Values estimated by a neural network for known or invented materials (not simulated directly).

1. InGeSe3 in R-3, (0001) surface: ML-r2SCAN+rVV10 E_vac − E_VBM 6.1 eV
2. (0001)-oriented FeMgInO4 surface in R3m, rhombohedral: ML-r2SCAN+U E_vac − E_VBM 5.6 eV
3. (101)-oriented Al2PtMgO6 surface in P-1, triclinic: ML-DFT (r2SCAN) E_vac − E_VBM 6.1 eV
4. Sb2SiTe4 in R-3m, (0001) surface: ML-r2SCAN+rVV10 E_vac − E_VBM 4.7 eV
5. (11-1)-oriented Er2PbSi2S8 surface in C2/c, monoclinic: ML-r2SCAN+rVV10 (remark: 4f levels left out) E_vac − E_VBM 6.1 eV
6. (001)-oriented Nb2BaO6 surface in Amm2, orthorhombic: ML-DFT (r2SCAN) E_vac − E_VBM 5.9 eV
7. InPO3 in R-3, (0001) surface: ML-DFT (r2SCAN) E_vac − E_VBM 5.2 eV
8. (112)-oriented NpDyO4 surface in I41/amd, tetragonal: ML-DFT (r2SCAN) (remark: 4f levels left out) E_vac − E_VBM 5.4 eV
9. (10-12)-oriented Hf3YN5 surface in P31c, trigonal: ML-DFT (r2SCAN) E_vac − E_VBM 3.9 eV
10. (100)-oriented InSnAgSiP4 surface in I-4, tetragonal: ML-r2SCAN+rVV10 E_vac − E_VBM 5.3 eV
11. (112)-oriented ZnI2 surface in P-4m2, tetragonal: ML-DFT (r2SCAN) E_vac − E_VBM 6.3 eV
12. (010)-oriented Mn5SiO12 surface in Cmmm, orthorhombic: ML-r2SCAN+U E_vac − E_VBM 7.5 eV
13. (100)-oriented Sb4O4BrCl3 surface in P-1, triclinic: ML-r2SCAN+rVV10 E_vac − E_VBM 7.1 eV
14. (120)-oriented Ga8Ni7NaO16 surface in C2/m, monoclinic: ML-DFT (r2SCAN) E_vac − E_VBM 4.0 eV
15. (101)-oriented PbCd3O5 surface in P4/ncc, tetragonal: ML-r2SCAN+rVV10 E_vac − E_VBM 6.0 eV
16. (110)-oriented FeDyO3 surface in Pm-3m, cubic: ML-r2SCAN+U+rVV10 (remark: 4f levels left out) E_vac − E_VBM 6.1 eV
17. Li4ZnN2 in R-3m, (0001) surface: ML-DFT (r2SCAN) E_vac − E_VBM 3.0 eV
18. Sc2S3 in Fddd, (010) surface: ML-DFT (r2SCAN) E_vac − E_VBM 5.9 eV
19. KNd2TaO6 in P21/c, (011) surface: ML-DFT (r2SCAN) (remark: 4f levels left out) E_vac − E_VBM 4.2 eV
20. (10-14)-oriented FeInO3 surface in R-3c, rhombohedral: ML-DFT (r2SCAN) E_vac − E_VBM 6.1 eV
21. (100)-oriented CaO surface in Fm-3m, cubic: ML-DFT (r2SCAN) E_vac − E_VBM 4.3 eV
22. (0001)-oriented Bi2BaO6 surface in P-31m, trigonal: ML-r2SCAN+rVV10 E_vac − E_VBM 5.3 eV
23. (10-10)-oriented MgAs2O6 surface in P63/mcm, hexagonal: ML-DFT (r2SCAN) E_vac − E_VBM 8.2 eV
24. (110)-oriented Al3Cu2Gd3O12 surface in Ia-3d, cubic: ML-r2SCAN+U E_vac − E_VBM 5.8 eV